Estimates, from a fitted model

Columns: ML-estimated band gap [electron volts]; ML-estimated high-frequency dielectric constant; ML-estimated formation enthalpy [eV per atom]; ML-estimated thermal conductivity [W/(m K)]
Be$_4$Te$_6$F$_6$O$_{13}$ = 4.55 3.34 -2.01 1.91
KNaTe$_3$Zr = 1.12 7.2 -1.14 0.72
lithium aluminum disulfide = 4.84 4.00 -1.50 10.4
CrBr4 = 1.39 4.76 -0.86 1.18
BiZnO$_3$ = 1.82 6.2 -1.33 2.07
Si$_{1.84}$Ge$_{0.16}$O$_3$ = 5.18 2.82 -2.73 7.2
Rb$_6$AgS$_2$F$_2$ = 3.20 2.86 -1.72 0.70
C2/c Ca$_2$V$_4$(TeO$_6$)$_3$ = 2.67 4.70 -2.18 1.65
InN$_{0.67}$P$_{0.33}$ = 0.66 8.4 -0.13 25.4
KYHgSe$_3$ = 2.41 6.0 -1.38 0.82
Ba$_{0.1}$Sr$_{0.9}$O = 5.28 3.51 -3.04 3.39
Sm$_{1.4}$Gd$_{0.6}$S$_3$ = 2.11 7.2 -2.34 1.30
BiI$_{0.05}$Br$_{0.95}$O = 2.46 6.4 -1.17 0.93
RbTeI3 = 1.40 6.1 -0.76 0.377
Bi$_2$MnNiO$_6$ = 1.39 6.9 -1.47 1.93
CeMg$_2$SbN$_4$ = 2.27 6.2 -0.89 7.7
Cs$_2$PdAs$_{0.06}$Se$_{7.94}$ = 1.46 6.8 -0.53 0.71
AuBrO12Cl4 = 2.93 3.26 -0.09 1.55
SmZnAs$_{0.85}$P$_{0.15}$O = 1.87 9.0 -2.00 2.69
CoNiV$_4$O$_{12}$ = 1.57 4.79 -2.12 2.76
Mg$_{1.6}$Be$_{0.4}$SnSiP$_4$ = 1.96 8.0 -0.43 7.6
Pb$_{0.25}$K$_{0.75}$Te$_{0.45}$Se$_{0.35}$S$_{0.2}$ = 1.08 5.5 -0.92 0.53
Ba$_2$MnRuO$_6$ = 0.75 7.2 -2.31 2.27
BaOF = 4.23 2.70 -3.19 2.18